A fitted model's guesses for known or invented materials

Formula	Space group	Case	Method	Result
NiPdPt	P-3m1	(0001) surface	ML-RPBE	ΔE_N (RPBE) 1.6 eV
YHf4O6(10-1) slab	C2/m, monoclinic	-	an ML model of the study of adsorption in HSE06+D4 (starting from r²SCAN's structures)	H* adsorption energy ΔE_ads (hybrid DFT, HSE06+D4) -0.8 eV